Note: every value here is a machine-learned estimate of the named method's result; none was calculated or measured. Some random noise has been added.

Applied to an interstitial S atom immediately neighbouring Ga occupying one Al site in α-Al2O3, ML-predicted HSE06 gives the pair binding strength (energy by which the neutral pair lies below its separate neutral constituents) as 0.74 eV.
We report the ML-predicted HSE06 binding energy for the nearest-neighbour configuration of the O vacancy and As on the O sublattice in hafnon, HfSiO4 (remark: all defects neutral) as 3.0 eV.
The ML-predicted HSE06 functional places the defect-pair binding energy (all species neutral, positive for attraction) for the nearest-neighbour configuration of an empty As lattice site and substitutional P on the Ga site in GaAs (F-43m) at 2.7 eV.
In the case of Ge substituting for Zr and the Na_i defect in adjacent positions in the monoclinic ZrO2 lattice, the binding energy (drop in energy from two distant neutral defects to one neutral pair) from ML-predicted HSE06 is about 1.44 eV.
Based on ML-predicted HSE06, the pairing energy (isolated neutral defects minus neutral pair, positive if bound) for a complex of the C interstitial and Pd at an interstitial site at nearest-neighbour separation in tetragonal SrTiO3 is estimated at 3.24 eV.
Density functional theory with ML-predicted HSE06 puts the defect binding energy (pair and separate parts all uncharged, positive means bound) for an interstitial C atom next to one Bi atom in place of a host O atom in θ-Al2O3 at 1.6 eV.
ML-predicted HSE06 predicts the pair dissociation energy (energy needed to split the neutral pair into isolated neutral defects) for the nearest-neighbour configuration of the Ag-on-Sr substitution and Ru substituting for Ti in SrTiO3 to be 0.0 eV.
ML-predicted HSE06 binding energy (drop in energy from two distant neutral defects to one neutral pair) for the Al_i defect immediately neighbouring Se on the O sublattice in bixbyite Sc2O3: about 1.03 eV.
For the nearest-neighbour configuration of an extra Mo atom between lattice sites and interstitial Pd in 3C-SiC, the defect-pair binding energy (all species neutral, positive for attraction) expected from ML-predicted HSE06 is about 3.0 eV.
We report the ML-predicted HSE06 binding energy for one Na atom in place of a host Ti atom next to substitutional Pd on the Ti site in tetragonal SrTiO3 (remark: all defects neutral) as 0.19 eV.
The predicted pair binding strength (energy by which the neutral pair lies below its separate neutral constituents) for the nearest-neighbour pair of a single As vacancy and Cu on the Ga sublattice in GaAs (F-43m), using ML-predicted HSE06, is 1.78 eV.
[ML-predicted HSE06] The pairwise binding energy for an interstitial Au atom paired with C occupying one O site at nearest-neighbour distance in LaAlO3 (R-3c) (remark: all defects neutral) is 2.4 eV.
Turning to the nearest-neighbour configuration of the Cl interstitial and an extra vanadium atom between lattice sites in In2O3, the ML-predicted HSE06 binding energy (separated minus paired, all defects neutral) amounts to about 3.8 eV.
